Learned estimates of DFT results for known or invented materials (not first-principles results)

Ge3 Ni1 Y2 (P6/mmm) by ML-DFT (r2SCAN) → incompressibility 99 GPa
Au2 Ga5 Ir3 Rh2 (P4mm) by ML-DFT (r2SCAN) → incompressibility 198 GPa